Estimates for ideal, clean interfaces

Formula, Method, Remark, Work of separation [J/m²]
cubic Ir3Ge7(100) on top of cubic Ta(110), surrogate r2SCAN+rVV10, -, 3.73
I4/mcm Cr5B3(001) on P4/mmm FePt(001), surrogate r2SCAN+rVV10, -, 6.59
hexagonal PtSb(10-10) on top of triclinic CaGe2O5(100), surrogate r2SCAN+rVV10, this method failed a lab check: work of separation, 0.43
Co(0001)/Mo2C(110), surrogate r2SCAN+rVV10, "this method has passed no lab check, and failed one on pairs that react", 3.9
I4/mmm In(101) on P6/mmm FeSn(0001), surrogate r2SCAN+rVV10, -, 2.22
tetragonal BiOBr(001) on top of tetragonal SnF4(001), surrogate r2SCAN+rVV10, -, 0.23
cubic Bi2Ru2O7(110) on top of tetragonal LiOH(001), surrogate r2SCAN+rVV10, this method failed a lab check: work of separation, 0.57
I41/amd YSi2(103) on Fm-3m ZrC(100), surrogate r2SCAN+rVV10, -, 1.97
La(001)/BaO-terminated BaSnO3(001), surrogate r2SCAN+rVV10, this method failed a lab check: a work of adhesion's change between two substrates, 1.31
hexagonal Nb5N6(10-10) on top of HfO2(001) [Pbca], surrogate r2SCAN+rVV10, this method failed a lab check: work of separation, 3.61
Fm-3m HfC(100) on Pnnm FeSe2(010), surrogate r2SCAN+rVV10, this method failed a lab check: work of separation, 0.85
cubic YNi2(111) on top of hexagonal Zr(0001), surrogate r2SCAN+rVV10, -, 3.33
rhombohedral Ni3Se2(10-11) on top of cubic GaN(110), surrogate r2SCAN+rVV10, this method failed a lab check: work of separation, 0.89
Cmcm NiB(111) on Fm-3m Pt(100), surrogate r2SCAN+rVV10, -, 4.3
cubic Co2MnGe(111) on top of orthorhombic NiB(010), surrogate r2SCAN+rVV10, -, 4.01
hexagonal Hf5Ge3(10-10) on top of cubic Co(100), surrogate r2SCAN+rVV10, -, 4.36